Surrogate-model predictions

When Be atom at an interstitial site in charge state 0 in SiC (F-43m) (3C) is calculated with ML-r2SCAN, the long-range migration barrier is 1.59 eV.

We ran ML-estimated HSE06 on the interstitial Cd atom carrying total charge 0 in cubic BN and found that its long-range migration barrier is 1.43 eV.